Machine-learning estimates, not calculations

1. 4H-silicon carbide in P6_3mc, no. 186, tin–nitrogen defect pair (Sn_C–N_i): surrogate HSE06 pairing energy ((Sn_C–N_i)^+2 from Sn_C^+1 + N_i^+1, positive if bound) 0.56 eV